Rough figures, taken from calculations and perturbed at random

At the approximate HSE06 level, the phosphorus–fluorine complex (P(Si)–F(i)) in low quartz (silica) (remark: P_Si–F_i(0) is lower with its parts further apart; F_i can rearrange into a lower defect) shows a binding energy of the complex for neutral pair from neutral constituents (> 0 is attractive) of 5.1 eV.